Estimates for ideal, clean interfaces

| Crystal | Functional | Remark | Ideal work of separation [J/m^2] |
|---|---|---|---|
| I4/mcm Ta5Si3(110) on Pm-3m RuAl(110) | ML-estimated r²SCAN+rVV10 | - | 4.62 |
| AlSb(100) grown on KLaS2(10-14) | ML-estimated r²SCAN+rVV10 | - | 0.8 |
| Rh(111) bonded to Ca-terminated orthorhombic perovskite-type CaSnO3(010) | ML-estimated r²SCAN+rVV10 | this method failed a lab check: a work of adhesion's change between two substrates | 1.27 |
| Bi(01-12) grown on TlInSe2(110) | ML-estimated r²SCAN+rVV10 | this method failed a lab check: work of separation | 0.54 |